At the ML-r2SCAN+rVV10 level, P4/nmm HfSiS(001) on P21/c ZrO2(111) shows an interfacial dipole of 0.36 eV.

At the ML-r2SCAN+rVV10 level, I41/a BaMoO4(001) on P63mc ZnO(11-20) shows an interfacial dipole of -0.51 eV.

At the ML-r2SCAN+rVV10 level, trigonal SnS₂(0001) deposited on cubic C(100) shows an interfacial dipole of 0.35 eV.

At the ML-r2SCAN+rVV10 level, P21/m ZrSe3(001) on Immm RbO(011) shows an interfacial dipole of 3.25 eV.

According to ML-r2SCAN+rVV10, Pm-3m BaZrO3(100) on I-4 Cu2ZnSnS4(001) has an interfacial dipole of -0.85 eV.

At the ML-r2SCAN+rVV10 level, Pnma CaSc2O4(001) on I41/amd YPO4(110) shows an interfacial dipole of -0.79 eV.

At the ML-r2SCAN+rVV10 level, C2/c LiTa3O8(010) on I-42d AgAlTe2(101) shows an interfacial dipole of -0.30 eV.

At the ML-r2SCAN+rVV10 level, hexagonal BaAgP(101̄0) deposited on cubic BaZrO₃(100) shows an interfacial dipole of 0.61 eV.

According to ML-r2SCAN+rVV10, I-43d Bi4Si3O12(110) on Pna21 BeSiN2(010) has an interfacial dipole of -0.98 eV.

At the ML-r2SCAN+rVV10 level, Cmce BaSiN2(010) on P42/mnm MgTa2O6(101) shows an interfacial dipole of -2.28 eV.

At the ML-r2SCAN+rVV10 level, P212121 BaGeO3(001) on P-4m2 Ga2AsP(001) [zincblende (100)] shows an interfacial dipole of -2.20 eV.

According to ML-r2SCAN+rVV10, rhombohedral KLuS₂(101̄4) deposited on zircon-type CaCrO₄(101) has an interfacial dipole of 0.95 eV.

At the ML-r2SCAN+rVV10 level, F-43m ZrCoBi(110) on Pnma BaCu2S2(001) shows an interfacial dipole of -0.94 eV.

According to ML-r2SCAN+rVV10, Fd-3m C(100) on F-43m InP(111)B has an interfacial dipole of 0.72 eV.

According to ML-r2SCAN+rVV10, fluorite ThO₂(111) deposited on cubic CaO(100) has an interfacial dipole of 0.92 eV.

At the ML-r2SCAN+rVV10 level, trigonal SrMg₂Sb₂(0001) deposited on cubic Ge(110), fit 2 shows an interfacial dipole of -1.28 eV.

According to ML-r2SCAN+rVV10, hexagonal SrP(101̄0) deposited on orthorhombic LaScO₃(001) has an interfacial dipole of -0.30 eV.

At the ML-r2SCAN+rVV10 level, B2 VTc(100) deposited on InScO₃(101̄4) (R3̄c) shows an interfacial dipole of 0.22 eV.

According to ML-r2SCAN+rVV10, hexagonal Ti₂AlC(0001) deposited on PbFCl-type LaSF(001) has an interfacial dipole of 0.53 eV.

At the ML-r2SCAN+rVV10 level, rhombohedral MgPdF₆(213̄2̄) deposited on orthorhombic CaCl₂(010) shows an interfacial dipole of 0.32 eV.

According to ML-r2SCAN+rVV10, orthorhombic Hf₃AlN(001) deposited on cubic KCl(100), fit 2 has an interfacial dipole of 2.40 eV.

According to ML-r2SCAN+rVV10, P21/c TaON(100) on P-3m1 HfS2(0001) has an interfacial dipole of 0.26 eV.

At the ML-r2SCAN+rVV10 level, orthorhombic BaNb₂O₆(001) deposited on monoclinic Ga₂O₃(100), fit 2 shows an interfacial dipole of -0.65 eV.

According to ML-r2SCAN+rVV10, CsCl-type TmTl(100) deposited on orthorhombic BaTiO₃(100) has an interfacial dipole of -0.69 eV.